Rough figures, taken from calculations and perturbed at random

approximate DFT-HSE06 predicts that Y<sub>Al</sub>-B<sub>Al</sub> in wurtzite AlN in P6<sub>3</sub>mc has an E<sub>CBM</sub> - E(0/-1) of 0.17 eV.
approximate DFT-HSE06 predicts that C on Si's site next to a vacancy of Si in diamond cubic Si in Fd-3m has an E<sub>CBM</sub> - E(-1/-2) of 0.13 eV.
approximate DFT-HSE06 gives V<sub>In</sub>-Zr<sub>In</sub> in c-In<sub>2</sub>O<sub>3</sub> (remark: the host may rearrange around Zr_In–v_In(+1)) an E<sub>CBM</sub> - E(+1/-2) of 0.94 eV.
approximate DFT-HSE06 gives F<sub>i</sub>-N<sub>O</sub> in monoclinic O<sub>2</sub>Zr in P2<sub>1</sub>/c (remark: N_O–F_i(+6) can rearrange into a lower defect; the host may rearrange around N_O–F_i(+6); N_O–F_i(+6) may not be converged; N_O–F_i(+4) can rearrange into a lower defect; the host may rearrange around N_O–F_i(+4); N_O–F_i can rearrange into a lower defect) an E<sub>CBM</sub> - E(+6/+4) of 4.83 eV.
approximate DFT-HSE06 gives V<sub>Sc</sub>-Si<sub>Sc</sub> in bixbyite O<sub>3</sub>Sc<sub>2</sub> an E<sub>CBM</sub> - E(-2/-4) of 0.25 eV.
approximate DFT-HSE06 gives Sn on Ga's site next to a vacancy of Ga in zinc-blende GaAs in F-43m (remark: Sn_Ga–v_Ga can rearrange into a lower defect) an E<sub>CBM</sub> - E(0/-1) of 0.42 eV.